Surrogate-model predictions

{"compound": "bixbyite Sc2O3", "system": "W on Sc's site next to interstitial F", "method": "estimated HSE06", "remark": "shallow levels aren't counted", "E(-2/-3) − E_VBM [eV]": 5.67}
{"compound": "β-Si3N4", "system": "V_Si defect paired with one Na atom in place of a host Si atom at nearest-neighbour distance", "method": "estimated HSE06", "remark": "shallow levels aren't counted", "ε(+1/0) − E_V [eV]": 0.71}
{"compound": "ZrO2", "space_group": "P21/c", "system": "migration of interstitial Ta, monoclinic, charge +3", "method": "ML-predicted r2SCAN", "migration barrier [eV]": 2.46}
{"compound": "monoclinic HfO2", "space_group": "P21/c", "system": "Re_Hf substitution paired with a S_O substitution", "method": "ML-predicted HSE06", "remark": "shallow levels aren't counted", "energy of the +1/0 transition above the valence band top [eV]": 3.55}
{"compound": "HfZrO4", "space_group": "Pc", "system": "H_i defect as a nearest neighbour of Mg at a site normally held by Zr, an ordered alloy", "method": "ML-predicted HSE06", "remark": "shallow levels aren't counted", "thermodynamic +1/-1 level above the valence band [eV]": 0.97}
{"compound": "YOF", "space_group": "R-3m", "system": "0 state of interstitial Pd atoms, rhombohedral", "method": "ML-predicted HSE06", "diffusion barrier [eV]": 1.16}
{"compound": "Ga2O3", "space_group": "C2/m", "system": "interstitial B atoms, q = +1, β-phase", "method": "estimated r2SCAN", "migration barrier [eV]": 1.32}
{"compound": "Al2O3", "space_group": "C2/m", "system": "substitutional Cd on the Al sublattice diffusing with a Al vacancy in the -3 charge state, θ-phase", "method": "ML-predicted r2SCAN", "hopping barrier for long-range diffusion [eV]": 2.49}
{"compound": "ZrN", "space_group": "Fm-3m", "system": "vanadium migration by the vacancy mechanism, rock-salt, on Zr's site, paired with a vacancy of Zr", "method": "ML-predicted r²SCAN", "migration barrier [eV]": 3.95}
{"compound": "4H-SiC", "space_group": "P63mc", "system": "S_Si-Ti_Si complex", "method": "surrogate HSE06", "complex binding energy with E_F at the conduction band's bottom [eV]": 0.65}
{"compound": "zircon (ZrSiO4)", "system": "As on Zr's site next to Sc on Zr's site", "method": "surrogate HSE06", "stabilization energy of the pair in As_Zr(+1) + Sc_Zr(-1) → As_Zr–Sc_Zr(0) [eV]": 0.35}
{"compound": "ceria (CeO2)", "system": "Be_Ce-Si_Ce complex", "method": "ML-HSE06", "binding energy of the complex formed via Be_Ce(-2) + Si_Ce(0) → Be_Ce–Si_Ce(-2) [eV]": 0.56}
{"compound": "alpha-GaN", "system": "O_N substitutional defect and one Hf atom in place of a host Ga atom on neighbouring sites", "method": "estimated HSE06", "remark": "shallow levels aren't counted", "+2/0 transition level relative to the CBM (downward) [eV]": 0.14}
{"compound": "hafnon, HfSiO4", "system": "nearest-neighbor pair of a beryllium interstitial and iron at a hafnium site", "method": "surrogate HSE06", "remark": "shallow levels aren't counted", "charge transition level (+1/0) below the conduction band minimum [eV]": 4.52}
{"compound": "silicon", "system": "nearest-neighbor pair of a Na atom at an interstitial site and a Mn interstitial", "method": "ML-HSE06", "charge-neutral pair binding energy [eV]": 0.35}
{"compound": "InGaZnO4", "space_group": "P2/m", "system": "Al on In's site next to P on O's site, an ordered alloy", "method": "ML-predicted HSE06", "remark": "shallow levels aren't counted", "ε(+5/+3) above the valence band maximum [eV]": 1.14}